Calculated results with some random noise added

| crystal | symmetry | system | functional | transition level above valence band (0/-1) [eV] |
|---|---|---|---|---|
| HfO₂ | Pca2₁, orthorhombic | Si-Y pair (Si_Hf–Y_Hf) | approximate HSE | 1.59 |